Machine-learning estimates, not calculations

ML-HSE06 predicts that an extra Li atom between lattice sites directly beside an interstitial C atom in α-Al2O3 (R-3c) (remark: shallow levels aren't counted) has a ε(+5/+3) above the valence band maximum of 1.75 eV.